Estimated by a model fitted to DFT

HfO2 [Pca2_1], Pd hopping between interstitial positions, polar orthorhombic, q = +1 by ML-predicted r2SCAN => migration barrier 1.74 eV
GeSi [F-43m], Nb hopping between interstitial positions, ordered zinc-blende, q = +1 by ML-estimated HSE06 => migration barrier 1.75 eV